{"compound": "Co₂ZrRu", "space_group": "#225", "system": "Co interstitial migration, path: the easiest", "method": "ML-r²SCAN on a learned potential's paths", "migration barrier [eV]": 0.45}